Estimates from a network trained on simulations for real and hypothetical materials (not simulated directly).

[ML-r2SCAN meta-GGA] intermetallic GaAl2La28 (P1): ΔHf = -0.09 eV per atom
[ML-HSE06 hybrid DFT] Ba2(C2O4)Br2·2H2O (C2/m), N_O (remark: further charges may be stable): ε(0/−1) − Ev = 2.76 eV
[ML-r²SCAN+rVV10] a-Zn–Ge–Se (18 at.% Zn, 39 at.% Ge and 43 at.% Se) (remark: a learned potential made the glass): density = 4.89 g/cc
[ML-r²SCAN+rVV10] intermetallic Ac3In11 (001) (Immm): γ_surf = 0.80 J/m²
[ML-r2SCAN meta-GGA] LaMnN2 (I-42d): predicted band gap Eg = 0.00 eV
[ML-r²SCAN+rVV10] WC(10-10) [P-6m2] deposited on Tb2O2Te(101) [I4/mmm], fit 4 (remark: this method failed a lab check): ideal work of separation = 0.95 J/m²
[ML-r²SCAN+rVV10] amorphous Ni42Si36Zr22 oxide (remark: a learned potential made the glass): density = 4.08 g/cc
[ML-r2SCAN meta-GGA] CdS(10-10)/PtIn2 interface: interfacial energy = 0.76 J/m²
[ML-r2SCAN meta-GGA] Be3Al2C3 (R3m), (11-20) surface: ionisation energy = 4.53 eV
[ML-r²SCAN+U] Pb2TiO3 (lead titanium oxide) (Pm): bulk modulus B = 56 GPa
[ML-r2SCAN meta-GGA] SrBa2B6O12 (11-23) (R-3c): ionisation energy = 5.82 eV
[ML-r2SCAN meta-GGA] intermetallic LaCuAu4In2 (10-11) (R-3m): γ_surf = 0.90 J/m²
[ML-r2SCAN meta-GGA] intermetallic HfGa (Pm-3m): intrinsic resistivity at 300 K = 26.1 μΩ-cm
[an ML model of a learned potential] a-Si-Y-O-N (cation ratio Si:Y = 57:43, N/(N+O) = 0.27): density = 3.87 g/cc
[ML-HSE06 hybrid DFT] MgZnBi2F12 (magnesium zinc bismuth fluoride) (R3m): optical dielectric constant = 2.46
[ML-r2SCAN meta-GGA] Os3Cs2O5Cl7 (C2/c), neutral V_O, at the O-rich extreme: E_form = 3.71 eV
[ML-r2SCAN meta-GGA] Sr19O18(O2) (P4/nnc): shear modulus G = 53 GPa
[ML-HSE06 hybrid DFT] Ti2TaGa3Sr3O14 (10-10) (P-62m), from the bulk band edges: ionisation energy = 7.76 eV
[ML-r²SCAN+rVV10 with HSE06 band edges] Ir(001) on PbF2(111) (fluorite structure): Schottky barrier height for electrons = 3.01 eV
[ML-r²SCAN+rVV10] TiGe2(010) [Fddd] deposited on Re(0001) [P6_3/mmc] (remark: this method failed a lab check): ideal work of separation = 3.64 J/m²
[ML-r²SCAN+rVV10] amorphous Si77Mg14W9 oxide (remark: a learned potential made the glass): density = 2.80 g/cc
[ML-r²SCAN+rVV10] a-Si0.58Ca0.23B0.19Ox (remark: a learned potential made the glass): Young's modulus = 59 GPa
[ML-DD-RSH-CAM] TiLaO2N (P1), V_O (remark: further charges may be stable): ε(+1/0) − Ev = 2.72 eV
[ML-HSE06 hybrid DFT] TiO2 (titanium oxide) (P2_1/c), Ga_Ti (remark: further charges may be stable): ε(0/−1) − Ev = 0.50 eV
[ML-r2SCAN meta-GGA] ScFeN3 (Cmcm): ΔHf = -0.62 eV per atom
[ML-r²SCAN+U and HSE06] DyCrTiO6 (dysprosium chromium titanium oxide) (P4_2nm): static k value = 81
[ML-r2SCAN meta-GGA] RbSc4As2Fe3 (0001) (P-6m2): γ_surf = 0.24 J/m²
[ML-DFT (PBEsol)] intermetallic Fe3Zn (Fm-3m): intrinsic resistivity at 300 K = 11.0 μΩ-cm
[ML-HSE06 hybrid DFT] ZnSnP2 (I-42d), P on Sn's site (remark: further charges may be stable): ε(+1/0) − Ev = 1.33 eV
[ML-HSE06 hybrid DFT] Hg2GeO3 (C2/c): predicted band gap Eg = 2.40 eV
[ML-r2SCAN meta-GGA] InGaAs2(110)/YB12 interface: interfacial energy = 1.68 J/m²
[ML-r2SCAN meta-GGA] RhPd3As2 (rhodium palladium arsenide) (P-62m): shear modulus G = 33.2 GPa